Surrogate-model predictions

Calculations on S interstitial, q = 0 in CaF2 (fluorite-type) with estimated r2SCAN yield a hopping barrier for long-range diffusion of 0.64 eV.
With ML-estimated HSE06, we obtain for Fe substituting for Al as a nearest neighbour of the H interstitial in w-AlN a fixed-charge binding energy (q = +1) of 0.27 eV.
Calculations on a single S atom replacing O next to an extra F atom between lattice sites in bixbyite Sc2O3 with ML-estimated HSE06 yield a binding energy (positive if they attract) (between neutral defects) of 1.44 eV.
With ML-estimated HSE06, we obtain for the +2 state of the Zr interstitial in GaP (zinc-blende) a kinetic barrier to long-range diffusion of 1.74 eV.
With estimated HSE06, we obtain for the first-neighbour pair formed by Si at a site normally held by O and one Al atom in place of a host Ga atom in β-Ga2O3 a complex binding energy for total charge 0 of -0.24 eV.
Calculations on a nearest-neighbor pair of substitutional Ta on the C sublattice and a Si atom occupying a C site in 4H-SiC with estimated HSE06 yield a binding energy (attraction positive) for Si_C(0) + Ta_C(+1) → Si_C–Ta_C(+1) of 0.11 eV.
Calculations on interstitial W diffusion in InP in F-43m (zinc-blende, charge +1) with ML-estimated r2SCAN yield a migration barrier of 1.07 eV.
Calculations on the +1 state of P atom at an interstitial site in MoS2 (bulk 2H) with ML-r2SCAN yield a migration barrier of 0.93 eV.